Properties predicted by machine learning for possibly hypothetical materials (not simulated directly).

crystal; method; valence offset (film less substrate) [eV]
LiBr(100) (Fm-3m) deposited on LiO(10-10) (P6_3/mmc); ML-r²SCAN+rVV10 with HSE06 band edges; -1.7